This document contains no calculations or measurements, only machine-learned estimates of what each named method would give. Some random noise has been added.

The ML-predicted HSE06 data give the pair binding energy (energy of the isolated neutral defects minus that of the neutral pair) for the Te-on-S substitution in the first coordination shell of the Se_S substitutional defect in WS2 (P63/mmc) as 0.0 eV.
Result for interstitial Li and the N_i defect on neighbouring sites in zinc-blende CdTe, ML-predicted HSE06 level, pair binding energy (energy of the isolated neutral defects minus that of the neutral pair): 2.0 eV.
In ML-predicted HSE06, the pair stabilization energy (energy saved by combining two neutral defects into a neutral complex) associated with As occupying one O site and the H interstitial side by side in rock-salt MgO is 5.4 eV.
Based on ML-predicted HSE06, the neutral-state binding energy for Fe substituting for Zn as a nearest neighbour of one Au atom in an interstitial position in zinc-blende ZnSe is estimated at 1.5 eV.
At the ML-predicted HSE06 level, the binding energy (neutral pair relative to its separate neutral parts, positive if bound) for the nearest-neighbour configuration of one Fe atom in place of a host In atom and a single Mo interstitial in bixbyite In2O3 is 2.8 eV.
The table lists the ML-predicted HSE06 pairing energy (isolated neutral defects minus neutral pair, positive if bound) for an interstitial Al atom and Cr at an interstitial site in adjacent positions in the cuprite Cu2O lattice as about 2.6 eV.
The ML-predicted HSE06 prediction for the association energy (energy released on pairing, with all species neutral) of an interstitial Au atom as a nearest neighbour of Nb at an interstitial site in zircon, ZrSiO4 is 2.89 eV.
Result for an interstitial N atom next to B at an interstitial site in MgO, ML-predicted HSE06 level, neutral-pair binding energy (positive when the pair is more stable than its separate neutral parts): 6.0 eV.
For the defect-pair binding energy (all species neutral, positive for attraction) of Ga substituting for Ge and Sb on the O sublattice on neighbouring sites in quartz-type GeO2, ML-predicted HSE06 yields about 2.80 eV.
For the defect binding energy (pair and separate parts all uncharged, positive means bound) for a complex of Ti at an interstitial site and one Li atom in place of a host Zn atom at nearest-neighbour separation in zinc-blende ZnS, the ML-predicted HSE06 value is 3.8 eV.
Estimated neutral-state binding energy for one N atom adsorbed on the sheet paired with substitutional La on the W site at nearest-neighbour distance in monolayer WS2 (ML-predicted HSE06): 1.8 eV.
Evaluating the complex binding energy (sum of the two neutral formation energies minus that of the neutral pair) for the first-neighbour pair formed by the Sc interstitial and Pt at a site normally held by Al in α-Al2O3 with ML-predicted HSE06 gives about 3.9 eV.
